Estimates, from a fitted model

For each compound: ML-estimated mean atomic volume [Å³]; ML-estimated coefficient of thermal conductivity [W/(m K)]; ML-estimated polycrystalline bulk modulus [GPa]
Au2S3: 22, 3.1, 30.5
K<sub>2</sub>ZrS<sub>3</sub>: 27, 1.7, 26.7
K<sub>2</sub>Sn(ClO<sub>3</sub>)<sub>6</sub>: 15.8, 1.3, 15.0
SbN<sub>6</sub>S<sub>8</sub>Br<sub>5</sub>: 24, 1.5, 11.0
GeH12Mo2O17Sr3: 11.0, 1.4, 42.2
AlCrO<sub>4</sub>F: 12.2, 4.2, 57
monoclinic NaTbNiMoO<sub>6</sub> (#4): 11.5, 2.0, 124
Er4WS8O24: 14.8, 2.0, 29.2